Machine-learning estimates, not calculations

β-WP2 (021) on an orthorhombic AlGaN2 (010) [wurtzite (10-10)] substrate by estimated r²SCAN+rVV10 (remark: this method failed a lab check: work of separation) → work of separation per unit area 1.83 J/m2